amorphous Sb39Y31Mg19Ba11 oxynitride with 18% N by ML-r²SCAN+rVV10 (remark: a learned potential made the glass) → mean coordination of the cations 5.35
titanium tantalum germanium oxide glass (Ta/(Ti+Ta+Ge) = 0.33, Ge/(Ti+Ta+Ge) = 0.3) by ML-r²SCAN+rVV10 (remark: a learned potential made the glass) → mean coordination of the cations 5.07
AlLaSiON glass (20.8 at.% Al, 9.8 at.% La, 8.6 at.% Si, 55.9 at.% O and 4.9 at.% N) by ML-r²SCAN+rVV10 (remark: a learned potential made the glass) → mean coordination of the cations 4.94
amorphous Ge53Al17Nb15B15 oxynitride with 16% N by ML-r²SCAN+rVV10 (remark: a learned potential made the glass) → mean coordination of the cations 4.20